Values estimated by a neural network for known or invented materials (not first-principles results).

Formula; Symmetry; Functional; Reflectivity at 633 nm [%]
SrPd6Ru4Au8; Fmm2; ML-r²SCAN; 63.3
Sr2Pd3NiGe4; P-4m2; ML-r²SCAN; 67.0
GaIn2Co3; Cmmm; ML-r²SCAN; 48.5
Sc2WMn6; I41/amd; ML-r²SCAN; 55.5